Estimates, from a fitted model

# ML-estimated Debye temperature [kelvin]; ML-estimated compression modulus [GPa]; ML-estimated formation enthalpy [eV/atom]
monoclinic MgSb2 (magnesium antimonide) (P21/c, no. 14), 210 35.4 -0.27
MgSb2Ge, 230 49.0 -0.16
YP5Co, 550 119 -0.74
MnCu2Ga intermetallic, 300 108 -0.12
Si0.1Ge2.042H0.225Sb1.998Se4.644, 190 29.7 -0.26
BMo1.2Rh0.8, 500 298 -0.38
KNaPrSbO5, 380 77 -2.5
Ce5In2Ge (cerium indium germanide), 180 44.6 -0.59
CsTe2, 120 14.2 -0.70
Sr3Ni2Ti3O12, 490 144 -2.9
KFe2Te3, 160 17.7 -0.46
Ni0.92Fe0.08, 460 191 -0.05
Fe2.92Ge0.42Sn0.6Te2, 200 45.3 -0.14
MgSiCs2, 120 11.4 -0.16
Ni2PbYb intermetallic, 190 101 -0.34
Nd2B6Ni21 (Fm-3m), 420 195 -0.31